Estimates, from a fitted model

Ru2Ta has an ML-estimated Vickers hardness H_V that is 8.3 GPa.

Li2Ba0.25Cd0.75SnS4 has an ML-estimated bandgap that is 2.53 eV.

La6Se4BrN3 [#62] has an ML-estimated volume per atom that is 24.9 Å³ per atom.

PtNiSe has an ML-estimated thermal conductivity that is 0.048 W/(cm K).